Machine-learning estimates, not calculations

We ran ML-r2SCAN+rVV10 on a TaB<sub>2</sub> (10-12) [P6/mmm]/KPrS<sub>2</sub> (10-14) [R-3m] stack (remark: this method failed a lab check: work of separation) and found that its ideal work of separation is 1.35 J m-2. When a PtCoO<sub>2</sub> (0001) [R-3m]/KNdS<sub>2</sub> (0001) [R-3m] stack is calculated with ML-r2SCAN+rVV10 (remark: this method failed a lab check: work of separation), the ideal work of separation is 1.24 J m-2. When a TiSb<sub>2</sub> (101) [I4/mcm]/NiGe (001) [Pnma] stack is calculated with ML-r2SCAN+rVV10, the ideal work of separation is 1.83 J m-2. We ran ML-r2SCAN+rVV10 on the CoAl (110)/Si-terminated Mo<sub>3</sub>Si (110) interface (remark: this method has passed no lab check, and failed one on pairs that react) and found that its ideal work of separation is 3.75 J m-2. We ran ML-r2SCAN+rVV10 on Fd-3m Ge(110) on R3m InSe(0001) and found that its ideal work of separation is 0.26 J m-2. When a LaS (100) [Fm-3m]/Y<sub>5</sub>Si<sub>3</sub> (10-10) [P6<sub>3</sub>/mcm] stack is calculated with ML-r2SCAN+rVV10, the ideal work of separation is 1.46 J m-2. When a ZrTe (10-10) [P-6m2]/Bi<sub>2</sub>TeO<sub>5</sub> (100) [Aem2] stack is calculated with ML-r2SCAN+rVV10 (remark: this method failed a lab check: work of separation), the ideal work of separation is 0.3 J m-2. We ran ML-r2SCAN+rVV10 on a NbIr (101) [P4/mmm]/Bi<sub>2</sub>Ru<sub>2</sub>O<sub>7</sub> (111) [Fd-3m] stack and found that its ideal work of separation is 3.24 J m-2. When the Ca (001)/ZrSi (210) interface is calculated with ML-r2SCAN+rVV10 (remark: this method has passed no lab check, and failed one on pairs that react), the ideal work of separation is 1.69 J m-2. When a Ti (0001) [P6<sub>3</sub>/mmc]/Ti<sub>5</sub>Al<sub>2</sub>C<sub>3</sub> (0001) [R-3m] stack is calculated with ML-r2SCAN+rVV10, the ideal work of separation is 4.42 J m-2. We ran ML-r2SCAN+rVV10 on a Cr<sub>3</sub>C<sub>2</sub> (100) [Pnma]/MoS<sub>2</sub> (0001) [P6<sub>3</sub>/mmc] stack (remark: this method failed a lab check: work of separation) and found that its ideal work of separation is 1.75 J m-2. When an IrO<sub>2</sub> (101) [P4<sub>2</sub>/mnm]/HgPo (100) [Fm-3m] stack is calculated with ML-r2SCAN+rVV10, the ideal work of separation is 1.17 J m-2. We ran ML-r2SCAN+rVV10 on an ErSb (100) [Fm-3m]/CoGa<sub>3</sub> (001) [P4<sub>2</sub>/mnm] stack and found that its ideal work of separation is 1.91 J m-2. When a Pt<sub>2</sub>Ge (10-10) [P-62m]/CaO (100) [Fm-3m] stack is calculated with ML-r2SCAN+rVV10 (remark: this method failed a lab check: work of separation), the ideal work of separation is 1.13 J m-2. We ran ML-r2SCAN+rVV10 on a BaSrTi<sub>2</sub>O<sub>6</sub> (100) [I4mm] [perovskite (110)]/RbCaF<sub>3</sub> (110) [Pm-3m] stack and found that its ideal work of separation is 1.23 J m-2. We ran ML-r2SCAN+rVV10 on a Ni<sub>2</sub>Si (100) [Pnma]/ScB<sub>2</sub> (11-20) [P6/mmm] stack and found that its ideal work of separation is 3.95 J m-2.